Calculated results with some random noise added

hafnon, HfSiO4, Ti on Hf's site next to Y on Hf's site by approximate HSE06 → reaction energy gain for Ti_Hf(0) + Y_Hf(-1) → Ti_Hf–Y_Hf(-1) -0.18 eV
La2O3 (P-3m1), -3 state of vacancy-mediated Y_La (V_La partner), hexagonal by approximate r2SCAN → energy barrier for diffusion (excluding formation) (within the (0 0 1) plane) 2.22 eV
BeO, interstitially diffusing Ni [+2], wurtzite, unpaired electrons: 2 by approximate r2SCAN → hopping barrier for long-range diffusion (within the (0 0 1) plane) 1.59 eV
C-type Y2O3, Zr on the Y sublattice and the O monovacancy side by side by approximate HSE06 → binding energy at E_F = mid-gap -0.4 eV
zinc-blende SiGe, V_Ge-V_Si pair, an ordered alloy by approximate HSE06 (remark: v_Ge–v_Si can rearrange into a lower defect; v_Ge(0) can rearrange into a lower defect) → binding energy of the complex formed via v_Ge(0) + v_Si(+1) → v_Ge–v_Si(+1) 2.14 eV
wurtzite AlN (P63mc), Zr_Al-Zr_Al complex by approximate HSE06 → +2/+1 level relative to the VBM 3.57 eV
α-quartz SiO2 (P3221), nearest-neighbour pair of P substituting for Si and an interstitial H atom by approximate HSE06 (remark: the host may rearrange around P_Si–H_i(-2)) → stabilization energy of the pair in P_Si(-1) + H_i(-1) → P_Si–H_i(-2) 0.24 eV
diamond cubic Si (Fd-3m), N on Si's site next to Se on Si's site by approximate HSE06 → ε(+1/0) referenced to the valence band edge 0.47 eV
β-Si3N4 (P63/m), C_Si-O_i complex by approximate HSE06 (remark: C_Si–O_i(+2) can rearrange into a lower defect; C_Si–O_i(0) can rearrange into a lower defect; C_Si–O_i can rearrange into a lower defect; the host may rearrange around C_Si–O_i(+2)) → transition level above valence band (+2/0) -0.01 eV
alpha-Al2O3 (R-3c), Cl_O substitutional defect adjacent to a single Ga atom replacing Al by approximate HSE06 → binding energy (positive if they attract) (between neutral defects) 1.49 eV
WSe2 (P63/mmc), interstitial silicon diffusion, bulk 2H, charge 0 by approximate r2SCAN → diffusion barrier (within the (0 0 1) plane) 0.89 eV
Ge (Fd-3m), Al migration by the interstitial mechanism, diamond-cubic, charge +1 by approximate r2SCAN → diffusion barrier (in all three dimensions) 0.81 eV